According to ML-DFT-HSE06, CaCo3Ti4O12 in Im-3 has an electronic dielectric constant of 5.81.

According to ML-DFT-HSE06, NaGaSbH in P3m1 has an electronic dielectric constant of 8.7.

According to ML-DFT-r2SCAN, VNaS6 in Cc has an electronic dielectric constant of 6.13.

At the ML-DFT-HSE06 level, Pt2LiNa3O6 in P-1 shows an electronic dielectric constant of 4.34.